Machine-learning estimates, not calculations

Task: estimate the ML-r²SCAN+rVV10 result for Pm-3m PrCd(100) on Fm-3m TaN(100).
Answer: ideal work of separation (W_sep) 1.97 J/m^2

Task: estimate the ML-r²SCAN+rVV10 result for a film of RuAl(100) [Pm-3m] on Na3OCl(100) [Pm-3m] (remark: this method failed a lab check: work of separation).
Answer: ideal work of separation (W_sep) 1.99 J/m^2

Task: estimate the ML-r²SCAN+rVV10 result for a film of RuO2(101) [P42/mnm] on Co2MnGe(100) [Fm-3m].
Answer: ideal work of separation (W_sep) 3.24 J/m^2

Q: What does ML-r²SCAN+rVV10 give for a film of HfSiS(001) [P4/nmm] on PtSi(100) [Pnma]?
A: The ideal work of separation (W_sep) is 0.75 J/m^2.

Q: What does ML-r²SCAN+rVV10 give for F-43m ZnSe(110) on P21/m In6S7(100)?
A: The ideal work of separation (W_sep) is 0.6 J/m^2.

Task: estimate the ML-r²SCAN+rVV10 result for a film of TiN(100) [Fm-3m] on PbTe(110) [Fm-3m] (remark: this method failed a lab check: work of separation).
Answer: ideal work of separation (W_sep) 0.68 J/m^2

Task: estimate the ML-r²SCAN+rVV10 result for Pmmn Ag3Sn(100) on Fm-3m Th(111).
Answer: ideal work of separation (W_sep) 2.32 J/m^2

Task: estimate the ML-r²SCAN+rVV10 result for a film of FeNi3(100) [Pm-3m] on Ho(0001) [P63/mmc].
Answer: ideal work of separation (W_sep) 4.01 J/m^2

Q: What does ML-r²SCAN+rVV10 give for a film of LuIr2(111) [Fd-3m] on VRh3(100) [Pm-3m]?
A: The ideal work of separation (W_sep) is 5.04 J/m^2.

Q: What does ML-r²SCAN+rVV10 give for Pm-3n W(100) on Pnma Ir2Si(010)?
A: The ideal work of separation (W_sep) is 5.8 J/m^2.

Q: What does ML-r²SCAN+rVV10 give for a film of ZrGe2(010) [Cmcm] on NdPt2(110) [Fd-3m]?
A: The ideal work of separation (W_sep) is 3.28 J/m^2.

Q: What does ML-r²SCAN+rVV10 give for a film of MoP(10-11) [P-6m2] on HfC(100) [Fm-3m]?
A: The ideal work of separation (W_sep) is 2.61 J/m^2.